Machine-learning estimates (not simulated directly):

ML-r2SCAN run on MgPo (space group P6_3/mmc), (0001)-oriented surface, from the bulk band edges finished: IP = 5.18 eV